Formula, Symmetry, Theory, Ratio of absorption cross-section to particle volume for a small sphere suspended in water at wavelengths of 400 to 700 nm [μm²/μm³]
SrPd2Hf2, P4/nmm, ML-r2SCAN meta-GGA, 23.2
Zr2CTe, R3m, ML-r2SCAN meta-GGA, 13.7
Rh2PtZn, Cm, ML-r2SCAN meta-GGA, 10.6
SrY3Cu5P4N2, Cm, ML-r2SCAN meta-GGA, 10.4
Hf2TiPt2In3, Amm2, ML-r2SCAN meta-GGA, 13.3
BaSrZn, P4/nmm, ML-r²SCAN+rVV10, 46.1
Ca2Zn3Ga6, P-62m, ML-r2SCAN meta-GGA, 8.94
YMg5Si8B, P63/mcm, ML-r2SCAN meta-GGA, 11.1
Ir5Zn2GaCu2, P4/mbm, ML-r2SCAN meta-GGA, 18.1
LaAu4In, F-43m, ML-r2SCAN meta-GGA, 16.6
BaLa2Zn3, P4/mmm, ML-r2SCAN meta-GGA, 24.4
La3Zn3V, C2/m, ML-r2SCAN meta-GGA, 18.5
La3Pd2Ag4, C2/m, ML-r2SCAN meta-GGA, 22.8
LaMn6GaGe5, P-6m2, ML-r2SCAN meta-GGA, 13.8
W3Pd4, I4/mmm, ML-r2SCAN meta-GGA, 11.5
La4Er2Co3RuRh2, P-1, ML-r2SCAN meta-GGA, 12.6
La4YTe5, I4/mmm, ML-r²SCAN+rVV10, 19.9
hafnium digermanide, Fddd, ML-r2SCAN meta-GGA, 10.9
Sr2Pd4SiSn3, P-4m2, ML-r2SCAN meta-GGA, 39.6
Sc6CoSe2S3, C2/m, ML-r2SCAN meta-GGA, 21.6
NbCoRhZn, I-4m2, ML-r2SCAN meta-GGA, 8.54
Cu3TiSb, C2/c, ML-r2SCAN meta-GGA, 12.9
Sr3N5, Cmcm, ML-r2SCAN meta-GGA, 32.8
YAuAs, P63/mmc, ML-r2SCAN meta-GGA, 11.4
La2MgIr3Ag4, P4/mmm, ML-r2SCAN meta-GGA, 16.2
Mg2ZnSn2, P4/mbm, ML-r2SCAN meta-GGA, 9.00
YMg14Ni, Amm2, ML-r2SCAN meta-GGA, 10.1
Ta4Al3Mo2W3, Cmmm, ML-r2SCAN meta-GGA, 10.5
Mg2InC, Cmcm, ML-r2SCAN meta-GGA, 16.1
TiMo2C3, P-3m1, ML-r2SCAN meta-GGA, 13.2
MgTiIrIn, P4mm, ML-r2SCAN meta-GGA, 10.2
CoAu6Ge, I4/mmm, ML-r2SCAN meta-GGA, 17.8